{"formula": "Gd2Sc2Bi3Sb3Pt8Au2", "sg": "P-4m2", "xc": "ML-DFT (r2SCAN)", "states at Fermi level [per eV per atom]": 0.258}
{"formula": "tetragonal Si3Ge (112) [diamond structure (110)]/orthorhombic CaB2O4 (001) heterojunction", "xc": "ML-r²SCAN+rVV10 with HSE06 band edges", "conduction offset (film less substrate) [eV]": -2.27}
{"formula": "sodium wolframate", "sg": "C2/c", "case": "temperature: 300 K", "xc": "ML-DFT (r2SCAN)", "lattice thermal conductivity [W/(m K)]": 2.01}
{"formula": "Ba2YAg5Se6", "sg": "C2/m", "xc": "ML-hybrid DFT (HSE06)", "density [g/cm³]": 6.28}
{"formula": "Ag3Pd2Au", "sg": "P4/mmm", "xc": "ML-DFT (r2SCAN)", "mean sound speed [km/s]": 1.94}
{"formula": "Ni9CuZn2", "sg": "P4/mmm", "xc": "ML-DFT (r2SCAN)", "resistivity times mean free path along worst axis [×10⁻¹⁶ Ω m²]": 10.6}
{"formula": "CaNb9Ge4O3", "sg": "P-6m2", "xc": "ML-DFT (r2SCAN)", "transverse sound speed [km/s]": 3.21}
{"formula": "Dy4InGa3O12", "sg": "Ia-3", "xc": "ML-DFT (r2SCAN)", "distance to the next valence band [eV]": 0.000}
{"formula": "Ba2PdCuSi4", "sg": "Amm2", "xc": "ML-DFT (r2SCAN)", "states at Fermi level [per eV per atom]": 0.409}
{"formula": "CuZn3In2O7", "sg": "P6_3mc", "xc": "ML-DFT (r2SCAN)", "estimated least direct gap [eV]": 0.35}
{"formula": "In0.6875Ga0.3125P/Hg0.0625Zn0.9375Se on Ge(110)", "xc": "ML-HSE06 + SOC", "estimated first layer's gap [eV]": 1.68}
{"formula": "Mg2CoAuAl4", "sg": "Amm2", "xc": "ML-DFT (r2SCAN)", "resistivity times mean free path along best axis [×10⁻¹⁶ Ω m²]": 11.8}